A fitted model's guesses for materials that may not exist (not calculations).

W(111) [Im-3m] on a CaCrO4(100) [I41/amd] substrate; ML-r²SCAN+rVV10 with HSE06 band edges (remark: this method failed a lab check); ΦBn 0.2 eV
Ti3Ge(110) [I-4] on a Te4O9(0001) [R-3] substrate; ML-r²SCAN+rVV10 with HSE06 band edges (remark: this method failed a lab check); ΦBn 0.4 eV
In(101) [I4/mmm] on a GaP(100) [F-43m] substrate; ML-r²SCAN+rVV10 with HSE06 band edges (remark: this method failed a lab check); ΦBn 1.4 eV
CoSi(110) [P213] on a ScAl3N4(010) [Cm] [wurtzite (11-20)] substrate; ML-r²SCAN+rVV10 with HSE06 band edges (remark: this method failed a lab check); ΦBn 2.2 eV
Fm-3m InTe(111) on Fd-3m Si(100); ML-r²SCAN+rVV10 with HSE06 band edges (remark: this method failed a lab check); ΦBn 0.6 eV
Ba3SnO(100) [Pm-3m] on a BP(110) [F-43m] substrate; ML-r²SCAN+rVV10 with HSE06 band edges (remark: this method failed a lab check); ΦBn 1.1 eV
BaPd(010) [Cmcm] on an AgCl(100) [Fm-3m] substrate; ML-r²SCAN+rVV10 with HSE06 band edges (remark: this method failed a lab check); ΦBn 0.2 eV
Pm-3m Ti3AlN(110) on P63mc ZnS(10-10) [4H polytype]; ML-r²SCAN+rVV10 with HSE06 band edges (remark: this method failed a lab check); ΦBn 1.1 eV
CuAl2(110) [I4/mcm] on a MgAl2O4(111) [Fd-3m] substrate; ML-r²SCAN+rVV10 with HSE06 band edges (remark: this method failed a lab check); ΦBn 2.5 eV
In(101) [I4/mmm] on a CsHgF3(100) [Pm-3m] substrate; ML-r²SCAN+rVV10 with HSE06 band edges (remark: this method failed a lab check); ΦBn 0.0 eV
V3B4(001) [Immm] on a Zr3GeO8(001) [I-42m] substrate; ML-r²SCAN+rVV10 with HSE06 band edges (remark: this method failed a lab check); ΦBn 1.5 eV
Pm-3n V3Ge(111) on Pnma TaVO5(100); ML-r²SCAN+rVV10 with HSE06 band edges (remark: this method failed a lab check); ΦBn 0.1 eV
LaPt2(110) [Fd-3m] on an AlGaN2(100) [Pmc21] [wurtzite (11-20)] substrate; ML-r²SCAN+rVV10 with HSE06 band edges (remark: this method failed a lab check); ΦBn 2.1 eV
NbRh3(111) [Pm-3m] on a SnSe2(0001) [P-3m1] substrate; ML-r²SCAN+rVV10 with HSE06 band edges (remark: this method failed a lab check); ΦBn 0.2 eV
YSi2(103) [I41/amd] on a BiSe2(10-1) [C2/m] substrate; ML-r²SCAN+rVV10 with HSE06 band edges (remark: this method failed a lab check); ΦBn 0.3 eV
TaB2(10-12) [P6/mmm] on a HgCdO2(100) [C2/m] substrate; ML-r²SCAN+rVV10 with HSE06 band edges (remark: this method failed a lab check); ΦBn 0.0 eV